Estimates, from a fitted model

Each compound, then its ML-estimated θ_D [kelvins]
tetragonal La0.85Au0.15IrAl4Ge2 (P4/mmm, tetragonal): 346
V1.8ZrGe0.2: 294
LaSrNiS4: 292
Na8Ag5O10: 310
NaNiO4P: 557
Mg2P0.54Sb0.18Ir5Si2: 323
KBr3: 124
Pt4Re2Te8: 163
Y9Mn12In2BiSb13: 250
Cs4MgAs2: 117
EuW2: 225
Na1.18Al0.98Si0.82Ga0.014: 356
hexagonal LuEu2 (P6_3/mmc, hexagonal): 129
C2IrY: 372
CePt2B2C: 351
AsFeK: 242
Zr5Sb2Ga: 301
SrGa0.68Al0.32Ge: 275
LaAg0.4Sb2Te0.6: 230
GdAl3Fe3: 422
TaSc2Ge2: 376
YNi2As2: 334
SnSe0.4S0.6: 205
Sc3AlBN: 639
Ti2.8Zr0.2SiC2: 764
Sr5In4Bi5: 147
CoC: 633
SrCu3P: 293
Al3.92In0.08C3: 775
SmNi3B2: 494
AlSn2Ge5: 281
orthorhombic Mo6NSi5 (Immm, orthorhombic): 534